Estimates for ideal, clean interfaces

At the ML-estimated r2SCAN+rVV10 level, Cs (110) deposited on PtIn₂ (111) shows an interface separation energy of 0.76 J/m².
According to ML-estimated r2SCAN+rVV10, Sc₂O₂S (0001) deposited on SrGa₂Te₄ (010) has an interface separation energy of 0.32 J/m².